| crystal | space group | case | method | remark | result |
|---|---|---|---|---|---|
| chalcopyrite CuAlTe2(001) on a tetragonal AgGaS2(101) substrate | - | - | ML-r²SCAN+rVV10 with HSE06 band edges | - | valence band lineup (CuAlTe2 measured from AgGaS2) 0.71 eV |
| Br2 Ge1 La2 | No. 164 | - | ML-r²SCAN+rVV10 | - | E_form -1.76 eV per atom |
| CuAlGePN4 | I-4 | (103) surface | ML-r²SCAN+rVV10 | - | specific surface energy 2.01 J m-2 |
| Pd5CuAu4 | P4/mmm | (110) surface | ML-r2SCAN meta-GGA | - | specific surface energy 1.36 J m-2 |
| Co2Si on GaAs(110) | - | - | ML-r2SCAN meta-GGA | - | interface energy 1.61 J m-2 |
| H10 N4 O15 | No. 2 | - | ML-r²SCAN+rVV10 | - | effective mass of electrons 18.8 m_0 |
| Cs1 Hg1 O9 P3 | No. 62 | oxygen vacancy (VO), in the growth that favours it most | ML-r²SCAN with HSE06 band edges | further charges may be stable | defect formation enthalpy with the Fermi energy at midgap 1.64 eV |
| SrHfO3/KTaO3 heterostructure (substrate: BaSn0.5Ti0.5O3(001)) | - | - | an ML model of a dielectric-dependent hybrid with spin–orbit coupling | this method failed a lab check | conduction band lineup (KTaO3 measured from SrHfO3) -2.38 eV |
| melt-quenched amorphous (Ga2O3)0.317(In2O3)0.309(ZrO2)0.374 | - | - | ML-r²SCAN+rVV10 | a learned potential made the glass | Young's modulus (Y) 115 GPa |
| amorphous Ti66Si34 oxide | - | - | ML-r²SCAN+rVV10 | a learned potential made the glass | Young's modulus (Y) 87 GPa |
| La(001)/cubic perovskite-type KTaO3(110) interface | - | - | ML-r²SCAN+rVV10 | this method failed a lab check | reversible work per unit area to separate the interface into two free surfaces 1.89 J m-2 |
| KRuH3 | P63/mmc | (0001) surface, from the bulk band edges | ML-r2SCAN meta-GGA | - | VBM depth below vacuum 2.74 eV |
| Fe(100)–ML MoTe2 interface | - | - | ML-r²SCAN+rVV10 | - | work of adhesion W_adh for rigid separation 1.21 J m-2 |
| Be1 Se2 Zn1 | No. 33 | - | ML-r2SCAN meta-GGA | - | static dielectric constant 8.6 |
| Mg1 O6 Pt1 Te1 | No. 163 | platinum vacancy (VPt) | ML-r²SCAN with HSE06 band edges | further charges may be stable | (0/-) defect level above the top of the valence band 1.80 eV |
| Hf(0001) on AlF3(01−12) (rhombohedral trifluoride structure) | - | - | ML-r²SCAN+rVV10 | this method failed a lab check | reversible work per unit area to separate the interface into two free surfaces 1.25 J m-2 |